Estimates, from a fitted model

Table. ML-estimated elastic constant C11 [GPa].
Mg0.92Co0.08O2H2 (No. 164), 146
Ce0.8Y0.2, 30.7
ErTa2PO9, 259
Ni0.12Mn0.88, 151
Pm-3m PbMg0.14Nb0.86O3, 176
RbTlBr2 (No. 225), 30.9
MgSb, 72
KIn1.75Lu3.25Te8, 56
Rb3NaCr2Mo3O17, 60
KAu13, 172
Ti0.1Zr0.9W2O8, 142
HoGa2Fe2O, 203
Sr4Ta2MoO12, 205
AlTlF6, 58
Im-3m Li0.04Na0.96, 8.1
Sm0.92Ca0.08, 49.0